README: all listed values are machine-learned estimates of what the stated method would give and should not be cited as calculations or measurements. Some random noise has been added.

Estimated DFT-r2SCAN predicts the segregation energy for the Ti_i defect at the interface that Si(111) forms with Ti₅Sn₃ (remark: an idealized interface) to be -2.6 eV.
The estimated DFT-r2SCAN result for the best-site segregation energy (interface minus semiconductor interior) of the Li_i defect at the interface between amorphous HfN₀.₅₂O₁.₂₂ and SiGe(100) (remark: an idealized interface; a learned potential made the glass) is -1.9 eV.
Result for Zn substituting for Si sitting between the Zn film and the Si(110) surface (remark: an idealized interface), estimated DFT-r2SCAN level, dopant segregation energy: about -1.4 eV.
[estimated DFT-r2SCAN] The segregation energy (minimum dopant energy over interface sites minus its energy within the semiconductor) for an interface between Nb and Si(110) containing an extra Pd atom between lattice sites (remark: an idealized interface) is -2.0 eV.
In the case of a pair made of Hf on the Be site and the O vacancy (Hf_Be–V_O) in wurtzite BeO, the complex binding energy (neutral pair from neutral constituents, positive if bound) from estimated DFT-HSE06 is -0.12 eV.
